Within ML-PBEsol, the (104) surface of BaPt12 in I4/mmm is found to have a WF of 4.8 eV.